Machine-learning estimates, not calculations

estimated hybrid DFT (HSE06) run on zirconium oxide (ZrO2) in P2_1/c, #14, migration of the I interstitial, monoclinic, -1 charge state finished: migration barrier = 1.66 eV
ML-hybrid DFT (HSE06) run on tetragonal TiSrO3 in I4/mcm, #140, Be–Ga defect pair (Be_Ti–Ga_Sr) finished: E_bind (> 0 is attractive) for (Be_Ti–Ga_Sr)^+ from Be_Ti^0 + Ga_Sr^+ = 0.34 eV
surrogate hybrid DFT (HSE06) run on HfSiO4 in I4_1/amd, #141, Mo–vacancy defect pair (Mo_Hf–Va_Hf) finished: E_bind (> 0 is attractive) for Fermi energy at the conduction band edge = -2.57 eV
estimated hybrid DFT (HSE06) run on c-In2O3, Hf–S defect pair (Hf_In–S_O) finished: E_bind (> 0 is attractive) for (Hf_In–S_O)^7+ from Hf_In^+ + S_O^6+ = -1.72 eV
ML-DFT (r2SCAN) run on calcium fluoride (CaF2) in Fm-3m, #225, diffusion of the Ge_Ca-Va_Ca complex, fluorite-type, -2 charge state finished: migration barrier = 1.74 eV
surrogate hybrid DFT (HSE06) run on alpha-quartz SiO2, Sb–C defect pair (Sb_Si–C_i) finished: E_bind (> 0 is attractive) for neutral defects = 2.26 eV
ML-estimated hybrid DFT (HSE06) run on β-Ga2O3 in C2/m, Li on Ga's site next to interstitial C (remark: shallow levels aren't counted) finished: trap level E_t − E_v (−/0) = 3.61 eV
ML-DFT (r2SCAN) run on SiC in F-43m, #216, diffusion of the Re_C-Va_C complex, 3C, -2 charge state finished: migration barrier = 4.21 eV